# Values estimated by a neural network for possibly hypothetical materials (not first-principles results)

According to ML-r2SCAN, Sr4GeP (space group P4/mmm) has a plasma energy of 2.41 eV.
At the ML-r2SCAN level, orthorhombic Au<sub>6</sub>Pd<sub>6</sub>Sc (space group Immm, orthorhombic) shows a plasma energy of 4.46 eV.
According to ML-r2SCAN, orthorhombic PdY<sub>4</sub>C<sub>8</sub> (space group Pmm2, orthorhombic) has a plasma energy of 2.81 eV.
According to ML-r2SCAN, orthorhombic Sn<sub>3</sub>GaPd<sub>2</sub> (space group Pcca, orthorhombic) has a plasma energy of 4.82 eV.